Machine-learning estimates, not calculations

Within surrogate r2SCAN+rVV10, cubic SrPd₂ (100) on tetragonal ZnSiAs₂ (100) (remark: this method failed a lab check: work of separation) is found to have a work per unit area to separate the interface into two free surfaces of 1.81 J/m^2.

Within surrogate r2SCAN+rVV10, the Pt (001)–PtSi (210) interface (remark: this method has passed no lab check, and failed one on pairs that react) is found to have a reversible work per unit area to separate the interface into two free surfaces of 3.67 J/m^2.

Pnma IrGe(011) on F-43m GaSb(110) was studied in surrogate r2SCAN+rVV10 (remark: this method failed a lab check: work of separation), where its work per unit area to separate the interface into two free surfaces equals 1.48 J/m^2.

bcc W (111) on monoclinic NiPS₃ (001) was studied in surrogate r2SCAN+rVV10 (remark: this method failed a lab check: work of separation), where its work per unit area to separate the interface into two free surfaces equals 2.58 J/m^2.